Surrogate-model predictions

Calculations on the HoMg(100)/SrWO4(001) interface with estimated r2SCAN+rVV10 (remark: this method failed a lab check: work of separation) yield an ideal work of separation (W_sep) of 2.52 J/m^2.